Surrogate-model predictions

Crystal	Functional	Remark	Ideal work of separation [J/m2]
tetragonal FePt (101) on a rhombohedral Bi<sub>2</sub>Te<sub>3</sub> (0001) substrate	ML-r2SCAN+rVV10	this method failed a lab check: work of separation	1.05
cubic Mo<sub>3</sub>Ge (100) on a cubic ScS (100) substrate	ML-r2SCAN+rVV10	-	1.95
body-centered tetragonal In (101) on a rhombohedral Ni<sub>3</sub>C (10-14) substrate	ML-r2SCAN+rVV10	-	3.19
I4/mcm Fe2B(001) on R-3 MgPdF6(01-12)	ML-r2SCAN+rVV10	this method failed a lab check: work of separation	3
orthorhombic ScSi (111) on a SnSe (010) (Cmcm) substrate	ML-r2SCAN+rVV10	this method failed a lab check: work of separation	0.91
Im-3m Fe(100) on P63/mmc Ti3Al(10-10)	ML-r2SCAN+rVV10	-	4.76
tetragonal Mn<sub>2</sub>Au (001) on a scheelite-type ZrGeO<sub>4</sub> (112) substrate	ML-r2SCAN+rVV10	this method failed a lab check: work of separation	2.23
face-centered cubic Ag (111) on a tetragonal ZrSiS (001) substrate	ML-r2SCAN+rVV10	-	0.93